Surrogate-model predictions

Within surrogate r2SCAN+rVV10, NiB(010) on a cubic HfO2(110) substrate (remark: this method failed a lab check: work of separation) is found to have a work of separation of 0.98 J/m².
Within surrogate r2SCAN+rVV10, TmMg(110) on a cubic NbN(100) substrate is found to have a work of separation of 2.72 J/m².
Within surrogate r2SCAN+rVV10, a Ce(111)/WO3(010) stack (remark: this method failed a lab check: a work of adhesion's change between two substrates) is found to have a work of separation of 3.06 J/m².
Within surrogate r2SCAN+rVV10, InGaO3(0001) on an YOF(0001) substrate is found to have a work of separation of 0.85 J/m².